Estimates for ideal, clean interfaces

hexagonal WN(10$\bar{1}$2)/hexagonal MoSe$_2$(0001) junction by estimated r2SCAN+rVV10 (remark: this method failed a lab check: work of separation) => work of separation 1.25 J/m^2
Sr(001) on IrSi(011) (MnP structure) by estimated r2SCAN+rVV10 (remark: this method has passed no lab check, and failed one on pairs that react) => work of separation 2.24 J/m^2
Fm-3m LaTe(100) on P4/mbm Hf3Ge2(100) by estimated r2SCAN+rVV10 => work of separation 1.46 J/m^2
Ir(001) in contact with TaSi$_2$(11$\bar{2}$1) (C40 structure) by estimated r2SCAN+rVV10 (remark: this method has passed no lab check, and failed one on pairs that react) => work of separation 5.32 J/m^2
trigonal NiTe$_2$(0001)/body-centered cubic Ta(100) junction by estimated r2SCAN+rVV10 => work of separation 2.89 J/m^2
hexagonal Cr$_2$AlC(0001)/orthorhombic Cu$_2$SnTe$_3$(101) junction by estimated r2SCAN+rVV10 => work of separation 2.74 J/m^2
B2 YbIn(110)/cubic CaO(100) junction by estimated r2SCAN+rVV10 (remark: this method failed a lab check: work of separation) => work of separation 0.8 J/m^2
cubic CoSi(110)/hexagonal Ti(0001) junction by estimated r2SCAN+rVV10 => work of separation 4.31 J/m^2
I4/mmm Ba2ZnN2(101) on Pnma BaH2(001) by estimated r2SCAN+rVV10 => work of separation 1.22 J/m^2
orthorhombic Ru$_5$Si$_3$(110)/ReO3-type ScF$_3$(110) junction by estimated r2SCAN+rVV10 (remark: this method failed a lab check: work of separation) => work of separation 0.74 J/m^2
Ru(0001) in contact with TiO$_2$(110) (brookite structure) by estimated r2SCAN+rVV10 (remark: this method failed a lab check: a work of adhesion's change between two substrates) => work of separation 1.43 J/m^2
cubic V$_3$Sb(110)/full-Heusler Co$_2$FeAl(110) junction by estimated r2SCAN+rVV10 => work of separation 4.93 J/m^2
inverse perovskite Ti$_3$AlN(110)/face-centered cubic Pb(100) junction by estimated r2SCAN+rVV10 => work of separation 2.52 J/m^2
body-centered cubic Na(111)/orthorhombic GdAlO$_3$(110) junction by estimated r2SCAN+rVV10 (remark: this method failed a lab check: work of separation) => work of separation 0.88 J/m^2
Sc(0001) in contact with Ga$_2$O$_3$(11$\bar{2}$0) (corundum structure) by estimated r2SCAN+rVV10 (remark: this method failed a lab check: a work of adhesion's change between two substrates) => work of separation 3.92 J/m^2
Pbcn Mo2C(010) on I4/mcm Mo5Si3(101) by estimated r2SCAN+rVV10 => work of separation 5.04 J/m^2